Surrogate-model predictions

surrogate r2SCAN+rVV10 predicts that an orthorhombic cobalt digermanide (201)/hexagonal hafnium diboride (0001) junction has a work of separation per unit area of 4.7 J/m².
surrogate r2SCAN+rVV10 gives an orthorhombic Pd2B(010)/orthorhombic perovskite sodium magnesium fluoride (010) junction (remark: this method failed a lab check: work of separation) a work of separation per unit area of 0.5 J/m².